{"compound": "Pt alloyed with V (T = 800 K)", "method": "ML-r²SCAN", "segregation free energy at grain boundaries (ΔF_seg) [eV]": 0.01}
{"compound": "InAlP₂(110)–LaH₂ interface", "method": "ML-r2SCAN with HSE06 band edges", "remark": "this method failed a lab check", "φBn [eV]": 0.73}
{"compound": "PbTiO3/SrZrO3 on CaTiO3(001)", "method": "an ML model of a dielectric-dependent hybrid with spin–orbit coupling", "remark": "this method failed a lab check", "ΔEv (PbTiO₃ relative to SrZrO₃) [eV]": 1.63}
{"compound": "amorphous ZrO₂ covered by TlW, with 7 interfacial O atoms per nm²", "method": "ML-r²SCAN", "remark": "a learned potential made the glass; this method failed a lab check", "effective gate work function φm,eff [eV]": 4.65}
{"compound": "Ca₃Bi₅ intermetallic", "space_group": "Fdd2, #43", "method": "ML-r2SCAN+rVV10", "free-carrier plasma frequency [eV]": 3.00}
{"compound": "amorphous Al₂O₃ covered by Re₃Hf, with 7 interfacial O atoms per nm²", "method": "ML-r²SCAN", "remark": "a learned potential made the glass", "work of separation with slabs frozen at the interface geometry [J/m²]": 2.70}
{"compound": "Ta₂VAs₃P₂", "space_group": "C2/c, #15", "method": "ML-r²SCAN", "elastic shear modulus [GPa]": 104}
{"compound": "C3H10Cu2As14", "space_group": "P-1", "method": "ML-r2SCAN+rVV10", "K0 [GPa]": 17.0}
{"compound": "magnesium mercury oxide Mg₂HgO₃", "space_group": "R3̄m, #166", "method": "ML-r²SCAN", "electron effective mass m* [m₀]": 0.47}
{"compound": "lithium uranium zinc oxide Li₈UZn₄O₁₁", "space_group": "R3̄m, #166", "method": "ML-r²SCAN", "electron effective mass m* [m₀]": 15.4}
{"compound": "(110)-oriented Ca₄Fe₂B₃Pt₄ surface", "space_group": "P4/mmm, #123", "method": "ML-r2SCAN+rVV10", "electron work function [eV]": 3.23}
{"compound": "AuSc intermetallic", "space_group": "Pnma, #62", "system": "(110) surface", "method": "ML-DFT-LDA", "electron work function [eV]": 3.95}
{"compound": "junction between Sr₀.₅Pb₀.₅TiO₃ and LaAl₀.₂₅Y₀.₇₅O₃ grown on PbHfO₃(001)", "method": "an ML model of a dielectric-dependent hybrid with spin–orbit coupling", "remark": "this method failed a lab check", "ΔEc (LaAl₀.₂₅Y₀.₇₅O₃ relative to Sr₀.₅Pb₀.₅TiO₃) [eV]": 3.13}
{"compound": "TaS2 on diamond(001)", "method": "ML-r²SCAN", "interfacial energy σ [J/m²]": 3.88}
{"compound": "YRh2 on BeTe(001)", "method": "ML-r²SCAN", "interfacial energy σ [J/m²]": 0.11}
{"compound": "MgFeIr6", "space_group": "P4/mmm", "system": "(100) surface", "method": "ML-optB88-vdW", "surface energy γ [J/m²]": 2.61}